# Output of a DFT surrogate

ML-r2SCAN+rVV10 with HSE06 band edges run on tetragonal Sr₃Ti₂O₇(001) covered by cubic RhSi(100) (remark: this method failed a lab check) finished: n-type Schottky barrier height = 0.49 eV
ML-r2SCAN+rVV10 with HSE06 band edges run on orthorhombic BaMgF₄(010) covered by cubic NbN(100) (remark: this method failed a lab check) finished: n-type Schottky barrier height = 1.62 eV
ML-r2SCAN+rVV10 with HSE06 band edges run on cubic BeS(100) covered by cubic NdSb(100) (remark: this method failed a lab check; 4f levels left out) finished: n-type Schottky barrier height = 1.95 eV
ML-r2SCAN+rVV10 with HSE06 band edges run on cubic MgS(100) covered by monoclinic TaSe₃(001) (remark: this method failed a lab check) finished: n-type Schottky barrier height = 3.19 eV
ML-r2SCAN+rVV10 with HSE06 band edges run on cubic ScF₃(100) covered by tetragonal TiAlN₂(001) [rock salt (100)] (remark: this method failed a lab check) finished: n-type Schottky barrier height = 1.20 eV
ML-r2SCAN+rVV10 with HSE06 band edges run on monoclinic BiSe₂(100) covered by tetragonal Ta₂Se(001) (remark: this method failed a lab check) finished: n-type Schottky barrier height = -0.01 eV
ML-r2SCAN+rVV10 with HSE06 band edges run on P63/mmc Lu(10-10) on Fm-3m MgO(100) (remark: this method failed a lab check) finished: n-type Schottky barrier height = 1.83 eV
ML-r2SCAN+rVV10 with HSE06 band edges run on orthorhombic In₄Te₃(010) covered by cubic ZrRu(100) (remark: this method failed a lab check) finished: n-type Schottky barrier height = 0.24 eV
ML-r2SCAN+rVV10 with HSE06 band edges run on trigonal BaMg₂As₂(101̄1) covered by tetragonal NbPd₃(001) (remark: this method failed a lab check) finished: n-type Schottky barrier height = 0.26 eV
ML-r2SCAN+rVV10 with HSE06 band edges run on Fm-3m Co2FeSi(110) on I4/mmm Rb2CaH4(001) (remark: this method failed a lab check) finished: n-type Schottky barrier height = 1.50 eV
ML-r2SCAN+rVV10 with HSE06 band edges run on monoclinic V₂O₅(001) covered by orthorhombic Cu₂SnTe₃(121) (remark: this method failed a lab check) finished: n-type Schottky barrier height = 0.34 eV
ML-r2SCAN+rVV10 with HSE06 band edges run on tetragonal InGaSb₂(100) [zincblende (110)] covered by tetragonal NbIr(100), fit 3 (remark: this method failed a lab check) finished: n-type Schottky barrier height = 0.01 eV
ML-r2SCAN+rVV10 with HSE06 band edges run on orthorhombic SrN₆(001) covered by orthorhombic W₂C(101) (remark: this method failed a lab check) finished: n-type Schottky barrier height = 2.04 eV
ML-r2SCAN+rVV10 with HSE06 band edges run on hexagonal PbI₂(0001) [4H polytype] covered by hexagonal AuSn(101̄0) (remark: this method failed a lab check) finished: n-type Schottky barrier height = -0.15 eV
ML-r2SCAN+rVV10 with HSE06 band edges run on Pm-3m HfIr3(110) on F-43m SiGe(110) (remark: this method failed a lab check) finished: n-type Schottky barrier height = 0.79 eV
ML-r2SCAN+rVV10 with HSE06 band edges run on P6/mmm TaB2(10-11) on Fm-3m CdO(100) (remark: this method failed a lab check) finished: n-type Schottky barrier height = -1.03 eV
ML-r2SCAN+rVV10 with HSE06 band edges run on trigonal Cs₂PtC₂(101̄0) covered by cubic Al(100) (remark: this method failed a lab check) finished: n-type Schottky barrier height = 1.54 eV
ML-r2SCAN+rVV10 with HSE06 band edges run on hexagonal MnTe(0001) covered by cubic VH₂(111) (remark: this method failed a lab check) finished: n-type Schottky barrier height = 0.57 eV
ML-r2SCAN+rVV10 with HSE06 band edges run on orthorhombic Sr₂Si(100) covered by W(111) (Pm3̄n) (remark: this method failed a lab check) finished: n-type Schottky barrier height = 0.05 eV
ML-r2SCAN+rVV10 with HSE06 band edges run on rhombohedral BaNiF₆(112̄0) covered by cubic Pt(111) (remark: this method failed a lab check) finished: n-type Schottky barrier height = 0.52 eV
ML-r2SCAN+rVV10 with HSE06 band edges run on rhombohedral NaInSe₂(101̄1) covered by orthorhombic IrGe(001) (remark: this method failed a lab check) finished: n-type Schottky barrier height = 0.26 eV
ML-r2SCAN+rVV10 with HSE06 band edges run on cubic BN(110) covered by cubic ScPt(110) (remark: this method failed a lab check) finished: n-type Schottky barrier height = 2.89 eV
ML-r2SCAN+rVV10 with HSE06 band edges run on GaSe(0001) (P6₃/mmc) covered by cubic Ti₃AlC(111), fit 2 (remark: this method failed a lab check) finished: n-type Schottky barrier height = 1.02 eV
ML-r2SCAN+rVV10 with HSE06 band edges run on Cmcm ZrSi2(010) on C2/c SrAl4O7(100) (remark: this method failed a lab check) finished: n-type Schottky barrier height = 0.95 eV
ML-r2SCAN+rVV10 with HSE06 band edges run on Fd-3m HfW2(100) on I-4 Cu2ZnSnS4(100) (remark: this method failed a lab check) finished: n-type Schottky barrier height = 0.37 eV
ML-r2SCAN+rVV10 with HSE06 band edges run on Pm-3m TmAu(110) on F-43m ZnS(110) (remark: this method failed a lab check; 4f levels left out) finished: n-type Schottky barrier height = 1.04 eV
ML-r2SCAN+rVV10 with HSE06 band edges run on cubic In₂O₃(100) covered by hexagonal Ti₂GaN(0001) (remark: this method failed a lab check) finished: n-type Schottky barrier height = -0.45 eV
ML-r2SCAN+rVV10 with HSE06 band edges run on Pm-3m YAg(110) on Pnma LaCrO3(001) (remark: this method failed a lab check) finished: n-type Schottky barrier height = 1.45 eV
ML-r2SCAN+rVV10 with HSE06 band edges run on cubic Lu₂Ti₂O₇(100) covered by tetragonal Mo₂B(001) (remark: this method failed a lab check) finished: n-type Schottky barrier height = 0.65 eV
ML-r2SCAN+rVV10 with HSE06 band edges run on orthorhombic InGaN₂(100) [wurtzite (11-20)] covered by orthorhombic CoGe₂(110) (remark: this method failed a lab check) finished: n-type Schottky barrier height = 0.05 eV
ML-r2SCAN+rVV10 with HSE06 band edges run on monoclinic SnNb₂O₆(001) covered by hexagonal Co(0001) (remark: this method failed a lab check) finished: n-type Schottky barrier height = 0.61 eV
ML-r2SCAN+rVV10 with HSE06 band edges run on triclinic CaGe₂O₅(100) covered by monoclinic CuAl(001) (remark: this method failed a lab check) finished: n-type Schottky barrier height = 0.71 eV